Crystal; Symmetry; Case; Functional; Remark; Result
amorphous Ga–Si–As–Sb (49 at.% Ga, 15 at.% Si, 25 at.% As and 11 at.% Sb); -; -; ML-HSE; a learned potential made the glass; predicted E_g excluding tail states 1.8 eV
rhombohedral DyRbS2; R-3m, No. 166; calcium-for-rubidium substitution (Ca_Rb); ML-r2SCAN+rVV10 with HSE06 band edges; "further charges may be stable; 4f levels left out"; (0/+1) level relative to the valence band maximum 3.1 eV
monoclinic GaZn2MgLiO5(101) slab; P21, No. 4; -; ML-r²SCAN; -; E_vac − E_VBM 6.0 eV
orthorhombic HfSc4Co11Si4Ir2; Pmc21, No. 26; -; ML-r²SCAN; -; bulk modulus 182 GPa
monoclinic PrAsO3; P21/c, No. 14; -; ML-HSE; -; ΔH_f -2.5 eV/atom
LiAlSnSiN4; I-4; -; ML-r²SCAN; -; predicted electronic band gap 2.9 eV
orthorhombic VTa2Ti2B6(110) slab; Cmmm, No. 65; -; ML-r²SCAN; -; E_vac − E_F 4.3 eV
orthorhombic ZnAu3Fe; Cmcm, No. 63; -; ML-r²SCAN; -; Drude plasma energy ħΩ_p 5.1 eV
amorphous SiO2/HfO2 interface modified by a layer of plutonium oxide; -; -; ML-r²SCAN; "a learned potential made the glass; this method failed a lab check; the HfO2 is largely crystalline"; gate threshold voltage shift -0.32 V
orthorhombic SnS(100) deposited on tetragonal ZnGeAs2(110); -; -; ML-r2SCAN+rVV10 with HSE06 band edges; -; valence band discontinuity ΔE_v (positive if higher in SnS) -0.2 eV
tetragonal BaCu2O2(100) deposited on hexagonal ZnO(10-10); -; -; ML-r2SCAN+rVV10 with HSE06 band edges; -; valence band discontinuity ΔE_v (positive if higher in BaCu2O2) 1.3 eV
trigonal Bi2Ca2Te2S3; P-3m1, No. 164; calcium vacancy defect (Vac_Ca); ML-HSE; further charges may be stable; (-1/0) level relative to the valence band maximum 0.0 eV